Estimates, from a fitted model

# ML-estimated Young's modulus [GPa]; ML-estimated volume per atom [Å³]; ML-estimated thermal conductivity [W/(m K)]; ML-estimated bulk modulus B [GPa]
Hf0.83Nb0.17C = 470 12.4 31 248
Fe3.24Ni0.76 = 170 11.9 73 141
Ti0.18Ta0.82C = 526 10.8 42 330
CuSb = 77 19.6 37 71
Hf5NbN6 = 410 11.3 30 275
ZrN0.588Pb0.392 = 180 16.6 12 152
titanium dinitride (TiN2) = 470 8.6 31 306
LaV0.9S0.1Sb3 = 80 25 5.4 83
Ni8Ge = 210 11.1 44 192
Sm2SrIn2O7 = 170 14.0 2.1 150
Ge5Br2O7 = 50 17.6 3.3 27.6
Ba0.92Zr4Sb9.61Ge2.39 = 100 25 5.1 70
Ge2Mn2Al = 150 15.0 9 95
V2RuC = 340 11.4 37 258
Fe0.1Zn0.9O = 120 11.9 10 142
TiNiAu = 180 14.6 15 167
Ca7N6 (space group Pnma) = 100 17.4 4.3 71
SrZr4Cu3O12 (space group Im-3) = 230 11.5 3.3 186
Zn2.98Y0.02Sb2 = 49 24 1.8 52
Pb12Al14O33 = 90 15.1 3.2 60
cubic Ti0.65Nb0.0077Hf0.1023V0.24N (space group Fm-3m, #225) = 400 9.7 15 289
Yb0.01La1.99C2.931 = 110 17.2 3.0 90
Fe1.8Ni0.2V = 220 12.1 11 189
TiGa0.33N0.522O0.058 = 280 12.2 10 201